Surrogate-model predictions

With estimated HSE06, we obtain for a single Zn atom replacing B with the N-on-B substitution as its nearest neighbour in h-BN (space group P63/mmc) (remark: shallow levels aren't counted) a (0/-1) level measured from the valence band maximum of 3.26 eV.

Calculations on the N_C-Te_Si pair in 4H-SiC (space group P63mc) with ML-predicted HSE06 yield a neutral binding energy of 1.37 eV.

Calculations on an extra Fe atom between lattice sites with substitutional Fe on the Zr site as its nearest neighbour in Hf0.5Zr0.5O2 in hafnia's polar orthorhombic form, with Hf and Zr in alternate (001) planes with ML-predicted HSE06 yield a Fermi-level-dependent binding energy at mid-gap of 0.94 eV.

Calculations on scandium migration by the interstitial mechanism in ZnO (space group P63mc) (wurtzite, charge +3) with surrogate r2SCAN yield a migration enthalpy of 1.08 eV.

Calculations on a Ca_In substitution next to a Ge_In substitution in bixbyite In2O3 with ML-predicted HSE06 yield a binding energy (Fermi level at the host's own trapped hole's level) of 0.17 eV.

Calculations on Lu at a site normally held by Hf immediately neighbouring Li occupying one Hf site in monoclinic HfO2 (space group P21/c) with ML-HSE06 yield a fixed-charge binding energy (q = +1) of 0.88 eV.

With ML-predicted HSE06, we obtain for S on O's site next to Sn on Zr's site in monoclinic ZrO2 a binding energy (positive if they attract) (S_O(+4) + Sn_Zr(0) → S_O–Sn_Zr(+4)) of 0.6 eV.

Calculations on the Mg_Ti-Mo_Ti pair in rutile TiO2 with ML-predicted HSE06 (remark: shallow levels aren't counted) yield an energy of the +2/0 transition above the valence band top of 0.34 eV.

With surrogate HSE06, we obtain for Fe in place of one Y atom next to a Cu atom at an interstitial site in bixbyite Y2O3 a binding energy at E_F = the conduction band's bottom of 0.43 eV.

With ML-estimated HSE06, we obtain for interstitial Hf atoms carrying total charge +2 in ZnS (zinc-blende) an energy barrier for diffusion (excluding formation) of 1.47 eV.

With ML-r2SCAN, we obtain for interstitial Co diffusion in C (space group Fd-3m) (diamond-cubic, charge +3) a kinetic barrier to long-range diffusion of 1.92 eV.

Calculations on a vacancy on the N sublattice directly beside Ta at a site normally held by Al in wurtzite AlN with ML-predicted HSE06 yield a binding energy (positive if they attract) (Ta_Al(+2) + v_N(+1) → Ta_Al–v_N(+3)) of -0.92 eV.

With ML-predicted r2SCAN, we obtain for Ge on interstitial sites with charge -2 in InP (space group F-43m) (zinc-blende) a migration barrier of 1.18 eV.

With ML-predicted HSE06, we obtain for substitutional tellurium on the oxygen sublattice beside substitutional cadmium on the germanium sublattice in α-quartz GeO2 a pair binding energy at total charge +1 of 4.01 eV.

Calculations on gallium in place of one silicon atom beside aluminum replacing a silicon atom in silicon with ML-HSE06 (remark: shallow levels aren't counted) yield a CBM-referenced depth of ε(0/-1) of 0.73 eV.

Calculations on a nearest-neighbor pair of Ga substituting for La and Be substituting for Al in rhombohedral LaAlO3 (space group R-3c) with surrogate HSE06 yield a pair binding energy (Be_Al(-1) + Ga_La(0) → Be_Al–Ga_La(-1)) of 0.21 eV.

Calculations on Ti occupying one Si site immediately neighbouring a single As atom replacing Si in orthorhombic Si2N2O with ML-estimated HSE06 yield a binding energy (positive if they attract) (Fermi level at the conduction band's bottom) of -1.31 eV.

Calculations on the nearest-neighbour configuration of Fe occupying one Al site and Cu at an interstitial site in sapphire (Al2O3) with ML-HSE06 yield a binding energy of the neutral pair of 4.57 eV.

With surrogate HSE06, we obtain for Ta substituting for Hf paired with the O vacancy in HfSiO4 (space group I41/amd) a binding energy for all-neutral constituents of 0.73 eV.

With surrogate HSE06, we obtain for substitutional F on the O site with the K_i defect as its nearest neighbour in wurtzite BeO a binding energy of the complex formed via F_O(-1) + K_i(+1) → F_O–K_i(0) of 1.82 eV.

Calculations on a calcium atom occupying a gallium site next to lithium replacing a zinc atom in crystalline InGaZnO4, with Ga and Zn ordered in rows with estimated HSE06 yield a binding energy with the Fermi level at the valence band's top of 0.53 eV.

Calculations on interstitial O diffusion in MoS2 (space group P63/mmc) (bulk 2H, charge 0) with surrogate r2SCAN yield a rate-limiting migration barrier of 1.35 eV.

Calculations on Na on Ga's site next to P on N's site in wurtzite GaN (space group P63mc) with ML-estimated HSE06 yield a pair binding energy for a Fermi level at mid-gap of 0.04 eV.

Calculations on Co on interstitial sites with charge 0 in LiTaO3 (space group R3c) (rhombohedral) with ML-estimated r2SCAN yield an activation energy for migration of 0.71 eV.

Calculations on a nearest-neighbor pair of an extra, interstitial Na atom and Fe in place of one Ga atom in CuAu-I ordered InGaAs2 (an ordered alloy) with ML-HSE06 (remark: shallow levels aren't counted) yield a transition level above valence band (+1/0) of 0.03 eV.

Calculations on the first-neighbour pair formed by a single Zn atom replacing Ge and the Al_Ge substitutional defect in germanium with ML-predicted HSE06 yield a fixed-charge binding energy (q = -1) of -0.13 eV.

With ML-HSE06, we obtain for one Re atom in place of a host Ga atom paired with one Ga atom in an interstitial position at nearest-neighbour distance in beta-Ga2O3 (space group C2/m) a binding energy (positive if they attract) (Re_Ga(+3) + Ga_i(+3) → Re_Ga–Ga_i(+6)) of -2.43 eV.

Calculations on Ge atom at an interstitial site with charge +2 in CaF2 (fluorite-type) with ML-HSE06 yield a kinetic barrier to long-range diffusion of 1.62 eV.

With ML-predicted HSE06, we obtain for interstitial Cu next to interstitial N in α-quartz SiO2 a binding energy (positive if they attract) (Cu_i(+2) + N_i(+1) → Cu_i–N_i(+3)) of -1.8 eV.